Estimates from a network trained on simulations for materials that may not exist (not calculations).

Calculations on In4Ag15SnB6W [#123] with ML-DFT-r2SCAN yield a plasma frequency of 4.57 eV.

Calculations on SrRhGeSi2 [#107] with ML-DFT-r2SCAN yield a plasma frequency of 4.43 eV.

Calculations on Y5Sn3Ge4Rh3 [#63] with ML-DFT-r2SCAN yield a plasma frequency of 2.55 eV.

Calculations on W2Fe5Ni [#38] with ML-DFT-r2SCAN yield a plasma frequency of 2.94 eV.

With ML-DFT-r2SCAN, we obtain for ZnInBi3Ir4Pt2Au3 [#65] a plasma frequency of 3.99 eV.

Calculations on Mg5Rh4Ir [P4/mmm] with ML-DFT-r2SCAN yield a plasma frequency of 6.63 eV.

Calculations on Mg3Fe8Cd [P63/mmc] with ML-DFT-r2SCAN yield a plasma frequency of 3.93 eV.

Calculations on Sr6Cu51Te6Pd2 [P4/nmm] with ML-DFT-r2SCAN yield a plasma frequency of 3.59 eV.